# Estimates from a network trained on simulations (not first-principles results)

Within ML-r2SCAN, the (31-3) surface of Tb2PtGe2 in C2/m is found to have a surface energy of 1.19 J/m².
Rb2Tl2SnSe4 in Cc was studied in ML-r2SCAN, where its total (electronic + ionic) dielectric constant equals 14.4.
Within ML-r2SCAN with HSE06 band edges, interstitial P in InGa3P4 in P-43m (in the growth that favours it most) (remark: further charges may be stable) is found to have a formation energy with the Fermi level at midgap of 3.32 eV.
K solute in Ni at 800 K was studied in ML-r2SCAN, where its ΔG_seg (bulk → GB) equals -1.98 eV.
the interface of LaScO3 with SrSnO3 on KNbO3(001) was studied in an ML model of a dielectric-dependent hybrid + spin-orbit coupling (remark: this method failed a lab check), where its conduction-band offset (SrSnO3 minus LaScO3) equals -2.46 eV.
Within ML-HSE06, silicon substituting for antimony (Si_{Sb}) in weberite Ca2Sb2O7 (remark: further charges may be stable) is found to have a (+1/0) donor level above the valence band of 0.60 eV.
C11H18O4 in P3m1 was studied in ML-r2SCAN+U (remark: without LO-TO splitting), where its top zone-centre optical mode equals 3143 1/cm.
Within ML-r2SCAN, YCoGe3 in P63/mmc is found to have an estimated bandgap energy of 0.00 eV.
Within ML-r2SCAN+rVV10 with HSE06 band edges, Fm-3m BaO(100) on Fm-3m AgCl(110) is found to have a valence-band offset (BaO minus AgCl) of 0.07 eV.
Within ML-r2SCAN+rVV10, non-crystalline SeS (atomic ratio Se:S = 77:23) (remark: a learned potential made the glass) is found to have a ρ of 3.71 g/cm³.
Within ML-r2SCAN+rVV10, the (11-2) surface of Sc6Zn2O in P21/c is found to have a surface energy of 1.61 J/m².
PbTiO3/La0.5Y0.5ScO3 on NdGaO3(001) was studied in an ML model of a dielectric-dependent hybrid + spin-orbit coupling (remark: this method failed a lab check), where its valence-band offset (PbTiO3 minus La0.5Y0.5ScO3) equals 1.12 eV.